Surrogate-model predictions

Pt(100) grown on GaP(100); estimated r²SCAN+rVV10 (remark: this method failed a lab check: work of separation); work of separation 4.13 J m⁻²
Pm-3m HfRu(111) on F-43m TiCoSb(110); estimated r²SCAN+rVV10 (remark: this method failed a lab check: work of separation); work of separation 3.55 J m⁻²
PtSn(10$\bar{1}$1) grown on Ti$_{4}$O$_{5}$(001); estimated r²SCAN+rVV10; work of separation 2.21 J m⁻²
Ag(111)–In$_{2}$O$_{3}$(0001) (corundum structure) interface; estimated r²SCAN+rVV10 (remark: this method failed a lab check: a work of adhesion's change between two substrates); work of separation 1.21 J m⁻²
Fm-3m Au(110) on P6322 Ni3N(11-21); estimated r²SCAN+rVV10; work of separation 2.76 J m⁻²
Bi$_{2}$O$_{2}$S(110) grown on AlNbO$_{4}$(001); estimated r²SCAN+rVV10; work of separation 1.02 J m⁻²
Pd(111)–TaC(001) (rock salt type) interface; estimated r²SCAN+rVV10 (remark: this method has passed no lab check, and failed one on pairs that react); work of separation 3.34 J m⁻²
Cmcm La3TaO7(110) on C2/c GdNbO4(22-1); estimated r²SCAN+rVV10; work of separation 1.7 J m⁻²
NaF(100) grown on Cs$_{2}$HgO$_{2}$(001); estimated r²SCAN+rVV10; work of separation 0.28 J m⁻²
CaTi$_{2}$O$_{4}$(010) grown on VB(010); estimated r²SCAN+rVV10; work of separation 3.27 J m⁻²
Tl(0001) on TiAl-ended Ti3AlC(111) (antiperovskite structure); estimated r²SCAN+rVV10 (remark: this method has passed no lab check, and failed one on pairs that react); work of separation 1.98 J m⁻²
Zn(0001) grown on AgCl(100); estimated r²SCAN+rVV10 (remark: this method failed a lab check: work of separation); work of separation 0.79 J m⁻²